Surrogate-model predictions

Within ML-estimated r2SCAN+rVV10, L12 TmIn₃ (100) on orthorhombic RuB₂ (001) is found to have a work of interfacial separation of 3.22 J/m2.